Surrogate-model predictions

estimated HSE06 predicts that a C atom at an interstitial site beside Sr replacing a Si atom in alpha-quartz SiO2 (remark: shallow levels aren't counted) has a -2/-4 charge-state transition energy above the VBM of 7.03 eV.